Surrogate-model predictions

| compound | functional | remark | result |
|---|---|---|---|
| Fm-3m Ag(111) on Pnma Cr3C2(100) | surrogate r²SCAN+rVV10 | - | work of interfacial separation 2.8 J m⁻² |
| cubic LiAlGe(110) deposited on SiO₂(100) (P4₁2₁2) | surrogate r²SCAN+rVV10 | - | work of interfacial separation 2.2 J m⁻² |
| W(110) (Im-3m) deposited on orthorhombic Sb₂S₃(100) | surrogate r²SCAN+rVV10 | this method failed a lab check: work of separation | work of interfacial separation 2.4 J m⁻² |
| hexagonal AlB₂(10-12) deposited on tetragonal Mo₃B₂(201) | surrogate r²SCAN+rVV10 | - | work of interfacial separation 3.7 J m⁻² |
| cubic Ra(100) deposited on cubic ScB₁₂(100) | surrogate r²SCAN+rVV10 | - | work of interfacial separation 2.1 J m⁻² |
| cubic PrMg(110) deposited on hexagonal AlB₂(0001) | surrogate r²SCAN+rVV10 | - | work of interfacial separation 3.2 J m⁻² |
| rhombohedral LaAlO₃(0001) deposited on trigonal SrMg₂As₂(10-11) | surrogate r²SCAN+rVV10 | - | work of interfacial separation 0.7 J m⁻² |
| Fe(110) coating on CdF₂(111) | surrogate r²SCAN+rVV10 | this method failed a lab check: a work of adhesion's change between two substrates | work of separation (WoS) 1.2 J m⁻² |
| cubic Ti₃AlC(110) deposited on hexagonal TaSi₂(0001) | surrogate r²SCAN+rVV10 | - | work of interfacial separation 4.6 J m⁻² |
| tetragonal La₂BiO₂(101) deposited on hexagonal Os(10-11) | surrogate r²SCAN+rVV10 | - | work of interfacial separation 2.4 J m⁻² |
| Fm-3m Cs2TeCl6(110) on Pnma YAlO3(001) | surrogate r²SCAN+rVV10 | - | work of interfacial separation 0.4 J m⁻² |
| cubic Cu(111) deposited on orthorhombic Ag₂SiO₃(010) | surrogate r²SCAN+rVV10 | this method failed a lab check: work of separation | work of interfacial separation 2.1 J m⁻² |
| orthorhombic MgB₇(010) deposited on orthorhombic ScAlN₂(010) [wurtzite (10-10)] | surrogate r²SCAN+rVV10 | - | work of interfacial separation 2.5 J m⁻² |
| AgMg(110) coating on LaAlO₃(10−10) | surrogate r²SCAN+rVV10 | this method failed a lab check: a work of adhesion's change between two substrates | work of separation (WoS) 0.9 J m⁻² |
| hexagonal NbB₂(10-11) deposited on cubic SiC₂N₄(111) | surrogate r²SCAN+rVV10 | this method failed a lab check: work of separation | work of interfacial separation 1.2 J m⁻² |
| Zn(0001) on Mo2C(111) (ζ-Fe2N structure) | surrogate r²SCAN+rVV10 | this method has passed no lab check, and failed one on pairs that react | work of separation (WoS) 2.6 J m⁻² |
| hexagonal PtSn(10-10) deposited on hexagonal PtSb(10-10) | surrogate r²SCAN+rVV10 | - | work of interfacial separation 2.2 J m⁻² |
| K(110) on CaMoO4(112) (scheelite structure) | surrogate r²SCAN+rVV10 | this method failed a lab check: a work of adhesion's change between two substrates | work of separation (WoS) 0.7 J m⁻² |
| cubic KBr(110) deposited on orthorhombic MoO₃(100) | surrogate r²SCAN+rVV10 | - | work of interfacial separation 0.2 J m⁻² |
| I4/mcm Co2B(110) on Fm-3m SrS(100) | surrogate r²SCAN+rVV10 | this method failed a lab check: work of separation | work of interfacial separation 1.4 J m⁻² |
| orthorhombic Ru₅Si₃(110) deposited on hexagonal NbAu₂(10-10) | surrogate r²SCAN+rVV10 | - | work of interfacial separation 5 J m⁻² |
| P63mc GaN(10-10) on P-3m1 CaZn2As2(10-11) | surrogate r²SCAN+rVV10 | - | work of interfacial separation 1.1 J m⁻² |
| orthorhombic W₂C(101) deposited on trigonal Te(10-10) | surrogate r²SCAN+rVV10 | this method failed a lab check: work of separation | work of interfacial separation 3 J m⁻² |
| Au(001) coating on ZrN(110) | surrogate r²SCAN+rVV10 | this method has passed no lab check, and failed one on pairs that react | work of separation (WoS) 2.7 J m⁻² |